Estimates, from a fitted model

# ML-estimated highest zone-centre phonon frequency [cm^-1]; ML-estimated formation enthalpy [eV/atom]
Gd$_{0.8}$Ho$_{0.2}$Sb [Fm$\bar{3}$m, no. 225]: 162 -1.2
NaBr$_{0.15}$Cl$_{0.85}$: 189 -2.1
AgHS: 1877 -0.10
NaC$_{8}$: 1589 0.04
Sc$_{3}$TlCo [Pm$\bar{3}$m, no. 221]: 271 -0.42
SrSbF$_{7}$: 654 -3.0
S0.8Se0.2Y: 306 -2.3
Al$_{3}$ZrTe$_{4}$: 372 -0.71
Na$_{3}$LaSe$_{3}$: 203 -1.6
Ca$_{2}$NiSb$_{4}$O$_{13}$: 767 -2.0
CsNiC$_{2}$: 1891 0.13
BaCaMo$_{2}$O$_{8}$: 908 -2.7
cesium sodium hexacyanocobaltate(III) (Cs$_{2}$NaCo(CN)$_{6}$): 2171 -0.20
AgICl$_{6}$: 334 -0.37
Cs$_{2}$NaY$_{0.97}$Cr$_{0.03}$Cl$_{6}$: 284 -2.5
Ba$_{4}$Al$_{6}$MoO$_{16}$: 979 -3.2